Predictions of a model fitted to DFT for materials that may not exist (not simulated directly).

Na$_{2}$ZnO$_{2}$ (Ibam, #72) by ML-DFT (r2SCAN) -> max. phononic bandgap width 12 cm-1
ZnPtO2 (R-3m) by ML-r2SCAN+U -> max. phononic bandgap width 52 cm-1
NbMg(NH3)2(BH4)3 (P63/m) by ML-DFT (r2SCAN) -> max. phononic bandgap width 1056 cm-1
Ni2CoSO6 (R3) by ML-r2SCAN+U -> max. phononic bandgap width 67 cm-1
VOS3 (P21/c) by ML-r2SCAN+rVV10 -> max. phononic bandgap width 251 cm-1
BaCu$_{4}$ (Fm$\bar{3}$m, #225) by ML-DFT (r2SCAN) -> max. phononic bandgap width 7 cm-1
CaAlGe (P6$_{3}$/mmc, #194) by ML-DFT (r2SCAN) -> max. phononic bandgap width 43 cm-1
ordered Cd$_{0.5}$Zn$_{0.5}$GeSb$_{2}$ (I$\bar{4}$, #82) by ML-r2SCAN+rVV10 -> max. phononic bandgap width 10 cm-1
K$_{2}$HfTeO$_{6}$ (Fm$\bar{3}$m, #225) by ML-DFT (r2SCAN) -> max. phononic bandgap width 143 cm-1
Ir$_{3}$In$_{7}$ (Im$\bar{3}$m, #229) by ML-DFT (r2SCAN) -> max. phononic bandgap width 5 cm-1
YCd$_{4}$InB$_{6}$TeO$_{14}$ (P$\bar{1}$, #2) by ML-DFT (r2SCAN) -> max. phononic bandgap width 191 cm-1
Sr7Zr(BO3)6 (R-3) by ML-DFT (r2SCAN) -> max. phononic bandgap width 222 cm-1